ML-DFT (r2SCAN) predicts that Ca$_3$Zn$_3$Ga$_9$Ag$_5$ (P-4m2) has an interband ε2 (1.25 eV) of 21.9.
ML-DFT (r2SCAN) gives MgSc$_{15}$CoSi$_{14}$ (P3m1) an interband ε2 (1.25 eV) of 24.5.
ML-DFT (r2SCAN) gives Ba2SrAg9Ir12 (P4/mmm) an interband ε2 (1.25 eV) of 33.9.
ML-r²SCAN+rVV10 predicts that CdScSb (C2) has an interband ε2 (1.25 eV) of 20.9.
ML-DFT (r2SCAN) predicts that Sc$_3$ZnCdGa$_3$Pd (P-62m) has an interband ε2 (1.25 eV) of 33.6.
ML-DFT (r2SCAN) gives Cr3CoAs4 (R-3m) an interband ε2 (1.25 eV) of 18.1.
ML-DFT (r2SCAN) predicts that VY$_2$Ni (Ama2) has an interband ε2 (1.25 eV) of 32.4.
ML-DFT (r2SCAN) predicts that Sr$_3$Pt$_3$Zn$_8$ (Immm) has an interband ε2 (1.25 eV) of 25.6.
ML-DFT (r2SCAN) gives CeCuLa3 (I4mm) an interband ε2 (1.25 eV) of 42.2.
ML-DFT (r2SCAN) gives Li$_3$AlNi$_{21}$B$_{11}$ (P6$_2$22) an interband ε2 (1.25 eV) of 32.3.
ML-DFT (r2SCAN) predicts that Nb$_2$IrAs (P2$_1$/m) has an interband ε2 (1.25 eV) of 30.5.
ML-DFT (r2SCAN) gives Sc$_2$TiV$_{15}$Pt$_6$ (P-4m2) an interband ε2 (1.25 eV) of 48.4.
ML-DFT (r2SCAN) predicts that Mn$_2$Pd$_3$Pt (Cmmm) has an interband ε2 (1.25 eV) of 28.9.
ML-DFT (r2SCAN) gives Mo$_2$CoCu (I4/mmm) an interband ε2 (1.25 eV) of 48.7.
ML-DFT (r2SCAN) gives CrMnNi4Sn2 (P1) an interband ε2 (1.25 eV) of 23.7.
ML-DFT (r2SCAN) gives Ca3ZnCoSb2Pt2Se2 (P-3m1) an interband ε2 (1.25 eV) of 12.9.